Machine-learning estimates, not calculations

Formula & Space group & Case & Method & Remark & Result \\
\hline
alpha-Al2O3 & R-3c & substitutional S on the O site next to N substituting for O & ML-HSE06 & - & binding energy with the Fermi level at the valence band's top -0.88 eV \\
tetragonal SrTiO3 & - & Li_Sr substitutional defect directly beside the F_i defect & ML-estimated HSE06 & shallow levels aren't counted & position of the 0/-1 level above the VBM 0.7 eV \\
wurtzite BeO & P63mc & Sr on the Be sublattice immediately neighbouring Na on the Be sublattice & surrogate HSE06 & shallow levels aren't counted & ε(+2/+1) referenced to the valence band edge 0.25 eV \\
rhombohedral YOF & - & mobile interstitial N, q = +3 & estimated r2SCAN & - & kinetic barrier to long-range diffusion 1.3 eV \\
HfZrO4 & Pc & Ag_Hf-Sr_Hf complex, an ordered alloy & surrogate HSE06 & - & binding energy (Fermi level at mid-gap) -0.68 eV \\
bulk 2H-WSe2 & - & Sr_int [+2] & surrogate r2SCAN & - & diffusion barrier 1.66 eV \\
4H-SiC & - & substitutional Cl on the C site adjacent to the Li_i defect & estimated HSE06 & - & binding energy of the pair in charge state +1 1.08 eV \\
monoclinic HfO2 & - & vacant O site next to interstitial Cu & estimated HSE06 & - & binding energy (attraction positive) for v_O(0) + Cu_i(+1) → v_O–Cu_i(+1) 1.59 eV \\
germanium & - & Y at a site normally held by Ge directly beside Bi occupying one Ge site & ML-HSE06 & - & charge-neutral pair binding energy 1.18 eV \\
anatase TiO2 & I41/amd & carbon at a titanium site beside carbon substituting for oxygen & ML-estimated HSE06 & - & Fermi-level-dependent binding energy at the conduction band's bottom 1.61 eV \\
2H-WS2 & - & As on W's site next to Sc on W's site & surrogate HSE06 & - & binding energy (positive if they attract) (between neutral defects) 0.19 eV \\
zircon-type HfSiO4 & - & Sb at a site normally held by Si in the first coordination shell of Y occupying one Hf site & ML-estimated HSE06 & - & association energy for Sb_Si(-1) + Y_Hf(-1) → Sb_Si–Y_Hf(-2) -0.14 eV \\
Y2O3 & Ia-3 & 0 state of Cd_i, bixbyite & surrogate r2SCAN & - & migration enthalpy 0.65 eV \\
hexagonal La2O3 & - & In_La-Se_O pair & ML-HSE06 & - & binding energy with pair and constituents neutral 0.96 eV \\
wurtzite GaN & - & nearest-neighbor pair of Y in place of one Ga atom and Sc substituting for Ga & estimated HSE06 & - & reaction energy gain for Sc_Ga(0) + Y_Ga(0) → Sc_Ga–Y_Ga(0) 0 eV \\
Sc2O3 & Ia-3 & 0 state of S substituting O and migrating via a O vacancy, bixbyite & ML-predicted r2SCAN & - & long-range migration barrier 3.02 eV \\
zinc-blende InP & - & K_i in charge state +1 & ML-predicted r2SCAN & - & migration barrier 1.16 eV \\
beta-Ga2O3 & - & Cd on the Ga site next to Zr on the Ga site & surrogate HSE06 & - & binding energy (positive if they attract) (Cd_Ga(0) + Zr_Ga(+1) → Cd_Ga–Zr_Ga(+1)) 0.18 eV \\
Cu & Fm-3m & Br(Cu) diffusing via V(Cu), fcc & ML-predicted r2SCAN & - & kinetic barrier to long-range diffusion 0.79 eV \\
c-Si & - & N_i interstitial beside Au at a Si site & ML-predicted HSE06 & - & binding energy for E_F pinned at the conduction band's bottom 1.13 eV \\
MgO & Fm-3m & nearest-neighbor pair of an O vacancy and Ni on the Mg site & surrogate HSE06 & shallow levels aren't counted & transition level above valence band (+3/+2) 0.18 eV \\
h-BN & P63/mmc & gallium on the boron site beside silver on the boron site & ML-estimated HSE06 & shallow levels aren't counted & transition level below conduction band (-1/-2) 2.44 eV \\
α-quartz SiO2 & - & complex of a single Te atom replacing O and the Be_Si substitutional defect at nearest-neighbour separation & surrogate HSE06 & shallow levels aren't counted & ε(0/-1) above the valence band maximum 4 eV \\
crystalline InGaZnO4, with Ga and Zn ordered in rows & - & S substituting for O beside Hf at a Zn site & surrogate HSE06 & - & binding energy of the neutral pair -0.18 eV \\